Machine-learning estimates, not calculations

Crystal  Symmetry  System  Functional  Remark  Result
monoclinic zirconium dioxide  -  W$_\text{Zr}$–Na$_\text{Zr}$ pair  ML-predicted hybrid DFT (HSE06)  shallow levels aren't counted  (3-/2-) CTL above the VBM 4.22 eV
α-quartz silicon dioxide  P3$_{2}$21  Na$_\text{i}$–Cr$_\text{i}$ pair  estimated hybrid DFT (HSE06)  shallow levels aren't counted  (2+/3+) CTL above the VBM 1.67 eV
m-hafnia  -  V$_\text{Hf}$–Mo$_\text{Hf}$ pair  estimated hybrid DFT (HSE06)  shallow levels aren't counted  (4-/3-) CTL above the VBM 4.36 eV